Surrogate-model predictions

When Ba on Si's site next to Ca on Si's site in β-Si3N4 (P63/m) is calculated with ML-predicted HSE06, the E_bind (energy released on pairing) for Ba_Si^-1 + Ca_Si^-1 ⇌ (Ba_Si–Ca_Si)^-2 is 1.17 eV.
When an O self-interstitial adjacent to a missing Ga atom in ZnGaInO4 (P2/m, monoclinic) (atomically ordered alloy) is calculated with estimated HSE06 (remark: shallow levels aren't counted), the (+2/+1) CTL above the VBM is 0.5 eV.
We ran ML-estimated HSE06 on a F substitutional on O adjacent to an As substitutional on O in baddeleyite-type HfO2 and found that its E_bind (energy released on pairing) for As_O^+5 + F_O^+1 ⇌ (As_O–F_O)^+6 is -0.76 eV.
When W on Al's site next to interstitial H in wurtzite AlN (P63mc) is calculated with ML-predicted HSE06 (remark: shallow levels aren't counted), the (0/-1) CTL above the VBM is 4.56 eV.
When Al on Ge's site next to interstitial Na in diamond-cubic Ge (Fd-3m) is calculated with estimated HSE06, the E_bind (energy released on pairing) for Al_Ge^-1 + Na_i^+1 ⇌ (Al_Ge–Na_i)^0 is 0.38 eV.
When a F substitutional on O adjacent to a Ca substitutional on Sn in rutile SnO2 is calculated with ML-estimated HSE06, the E_bind (energy released on pairing) for EF at the CBM is 1.49 eV.
When an O self-interstitial adjacent to a P substitutional on Zr in ordered Hf0.5Zr0.5O2 (Pc, monoclinic) (atomically ordered alloy) is calculated with surrogate HSE06, the E_bind (energy released on pairing) for EF at midgap is 1.19 eV.
We ran estimated HSE06 on interstitial K next to interstitial Mn in h-BN (P63/mmc) and found that its E_bind (energy released on pairing) for K_i^+1 + Mn_i^+1 ⇌ (K_i–Mn_i)^+2 is -0.66 eV.
When a Ga substitutional on Be adjacent to a Cl substitutional on O in wurtzite BeO (P6_3mc, hexagonal) is calculated with estimated HSE06 (remark: shallow levels aren't counted), the (+2/0) CTL above the VBM is 5.99 eV.
We ran ML-estimated HSE06 on the Te–vacancy pair in cubic diamond (C) and found that its E_bind (energy released on pairing) for neutral defects is 11.66 eV.
We ran ML-estimated HSE06 on Al on Si's site next to Zr on Hf's site in HfSiO4 (I41/amd) (remark: shallow levels aren't counted) and found that its (+1/0) CTL above the VBM is 0.18 eV.
We ran surrogate HSE06 on a missing N atom adjacent to a Ge substitutional on Si in sinoite (Si2N2O) (remark: shallow levels aren't counted) and found that its (-1/-2) CTL above the VBM is 5.74 eV.
When F on O's site next to Mo on Ga's site in beta-Ga2O3 (C2/m) is calculated with ML-HSE06 (remark: shallow levels aren't counted), the (+3/+2) CTL below the CBM is 2.56 eV.
When a Ni substitutional on In adjacent to a Be substitutional on In in bixbyite In2O3 (Ia-3, cubic) is calculated with ML-estimated HSE06, the E_bind (energy released on pairing) for EF at the CBM is -0.26 eV.
We ran ML-predicted r²SCAN on Mg migration by the interstitial mechanism in Al2O3 (R-3c) (corundum, charge 0) and found that its migration barrier is 1.98 eV.
When vacancy-assisted diffusion of substitutional S on F sites in YF3 (Pnma, orthorhombic) (orthorhombic, q=0) is calculated with ML-r²SCAN, the migration barrier is 1.2 eV.
We ran surrogate r²SCAN on diffusion of interstitial P in ZnSe (F-43m, cubic) (zinc-blende, q=0) and found that its migration barrier is 0.71 eV.
When Cd on Si's site next to La on Zr's site in ZrSiO4 (I41/amd) is calculated with ML-HSE06 (remark: shallow levels aren't counted), the (+1/0) CTL above the VBM is 0.32 eV.
We ran surrogate HSE06 on Be on Ga's site next to interstitial O in CuAu-I ordered InGaAs2 (P-4m2) (an ordered alloy) and found that its E_bind (energy released on pairing) for neutral defects is 0.38 eV.
When an interstitial H atom adjacent to a Si substitutional on O in rutile (TiO2) is calculated with ML-estimated HSE06, the E_bind (energy released on pairing) for Si_O^-1 + H_i^+1 ⇌ (Si_O–H_i)^0 is 0.35 eV.
We ran estimated r²SCAN on diffusion of interstitial Ag in GaP (F-43m, cubic) (zinc-blende, q=+2) and found that its migration barrier is 0.53 eV.
When a Sr substitutional on Ge adjacent to an Al substitutional on Ge in alpha-quartz GeO2 (P3_121, trigonal) is calculated with ML-HSE06, the E_bind (energy released on pairing) for neutral defects is 1.62 eV.
When Sb migration by the interstitial mechanism in ZrO2 (P21/c) (monoclinic, charge +3) is calculated with surrogate HSE06, the migration barrier is 2.32 eV.
When an interstitial F atom adjacent to a Sn substitutional on Ga in alpha-GaN is calculated with estimated HSE06 (remark: shallow levels aren't counted), the (+2/0) CTL below the CBM is 3.08 eV.
When a Ca substitutional on Ga adjacent to a Be substitutional on Ga in zinc-blende GaAs is calculated with ML-predicted HSE06 (remark: shallow levels aren't counted), the (-1/-2) CTL above the VBM is 0.27 eV.
When an interstitial Mn atom adjacent to substitutional P in c-Si is calculated with ML-estimated HSE06, the E_bind (energy released on pairing) for neutral defects is 0.38 eV.
We ran ML-estimated HSE06 on an interstitial O atom adjacent to a Li substitutional on Mo in 2H-MoS2 (remark: shallow levels aren't counted) and found that its (-2/-3) CTL below the CBM is 0.19 eV.
When a missing Ti atom adjacent to an As substitutional on O in antiferrodistortive TiSrO3 is calculated with ML-predicted HSE06, the E_bind (energy released on pairing) for neutral defects is 4.74 eV.
We ran surrogate HSE06 on Ga on Se's site next to La on W's site in 2H-WSe2 (P63/mmc) and found that its E_bind (energy released on pairing) for Ga_Se^0 + La_W^0 ⇌ (Ga_Se–La_W)^0 is 1 eV.
When vacancy-assisted diffusion of substitutional O on Ni sites in NiSi (Pnma, orthorhombic) (orthorhombic) is calculated with ML-predicted r²SCAN, the migration barrier is 2.06 eV.
When an interstitial H atom adjacent to a Ti substitutional on Sc in bixbyite Sc2O3 is calculated with ML-predicted HSE06, the E_bind (energy released on pairing) for Ti_Sc^+1 + H_i^+1 ⇌ (Ti_Sc–H_i)^+2 is -0.1 eV.
We ran estimated HSE06 on Cu on B's site next to interstitial H in cubic BAs (F-43m) (remark: shallow levels aren't counted) and found that its (0/-1) CTL below the CBM is 1.19 eV.